All values below are estimates from a machine-learned model of what the named method would give, not calculations or measurements. Some random noise has been added.

System: Pt occupying one Ge site as a nearest neighbour of the Ag_i defect in SiGe, ordered as zinc blende (the real alloy is random) (remark: all defects neutral); functional: surrogate HSE06; pair binding energy: 1.64 eV.
We consider Sb(0001) deposited over Cl at 11.3 atoms per nm² on rock salt-type NaCl(001) (remark: not checked against measurements), for which the surrogate r2SCAN relaxed work of separation (impurity left on the energetically preferred surface) is 0.0 J/m².
The predicted work of separation after relaxation for the TiN(001)/VB(111) (CrB structure) junction incorporating 6.7e14 atoms/cm² of Mg (remark: not checked against measurements), using surrogate r2SCAN, is 0.9 J/m2.
This section concerns Sn at a site normally held by Si paired with one Fe atom in an interstitial position at nearest-neighbour distance in SiGe (F-43m), whose binding energy (energy released when two neutral defects form a neutral pair) in surrogate HSE06 is -0.1 eV.
The value we adopt for the surrogate r2SCAN+rVV10 relaxed film-substrate work of separation of Cr(110) on rock salt-type VC(001) with 9.1 atoms of P per square nanometre between them (remark: this method has passed no lab check, and failed one on pairs that react) is 0.9 J/m².
In surrogate HSE06, the capture energy (drop in energy on adding one neutral interstitial to the neutral cluster) associated with a single Se4V defect in Si (Fd-3m) after capturing an extra N atom between lattice sites is -0.1 eV.
The surrogate HSE06 data give the neutral-pair binding energy (positive when the pair is more stable than its separate neutral parts) for a complex of Br on the Si sublattice and substitutional vanadium on the Si site at nearest-neighbour separation in SiGe (F-43m) as about 1.3 eV.
In the surrogate r2SCAN+rVV10 description of the Pd(111)/A-type sesquioxide-type La2O3(0001) interface with Al at 0.11 monolayer coverage (remark: this method failed a lab check: a work of adhesion's change between two substrates), the relaxed work of adhesion is 1.50 J/m2.
For Sc on Ge(001) with an interstitial vanadium atom at the interface (remark: an idealized interface), the segregation energy (minimum dopant energy over interface sites minus its energy within the semiconductor) at the surrogate r2SCAN level of theory is about -1.8 eV.
The short answer is that the surrogate r2SCAN dopant segregation energy for P substituting for Si located at the Si(001)/amorphous AlO1.29N0.14 boundary (remark: an idealized interface; a learned potential made the glass) is about -0.60 eV.
Surrogate HSE06 binding energy (energy released when two neutral defects form a neutral pair) for the nearest-neighbour configuration of an interstitial Ni atom and the Nb_i defect in La2O3 (P-3m1): 1.5 eV.
With the surrogate r2SCAN+rVV10 functional, the relaxed adhesion energy (work per area to split the interface, minimized over which surface keeps the impurity) for Rh(001) bonded to HfO2(100) (polar orthorhombic hafnia structure) with H at a coverage of 1/4 ML in between (remark: this method failed a lab check: a work of adhesion's change between two substrates) works out to about 1.67 J/m².
Next is the interface between Pd(111) and Hf-ended SrHfO3(101) (orthorhombic perovskite structure) containing Cl at an areal density of 12.1 nm^-2 (remark: not checked against measurements), where surrogate r2SCAN puts the relaxed work of adhesion at about 0.3 J/m2.
Density functional theory with surrogate HSE06 puts the interstitial detachment energy (cost of moving the added interstitial far from the cluster, all species neutral) for an extra S atom between lattice sites added to a vacancy with two Al on neighbouring lattice sites in Ge (Fd-3m) at about 4.7 eV.
The surrogate r2SCAN value of the segregation energy (final minus initial energy as the dopant leaves the semiconductor interior for the best interface site) for a single Cr interstitial at the junction of amorphous Hf0.6Mg0.4O1.6 and Si(001) (remark: an idealized interface; a learned potential made the glass) is 0.0 eV.
For one P atom in place of a host Be atom next to the Cd_Be substitutional defect in BeO, the pairing energy (isolated neutral defects minus neutral pair, positive if bound) at the surrogate HSE06 level of theory is 1.06 eV.
